{"compound": "ordered La₂Sb₀.₈As₀.₂Au", "space_group": "I4/mcm", "method": "ML-r2SCAN", "estimated bandgap energy [eV]": 0.00}
{"compound": "NaGaAs", "space_group": "C2/m", "system": "neutral As vacancy, As-rich", "method": "ML-r2SCAN", "ΔE_f [eV]": 2.60}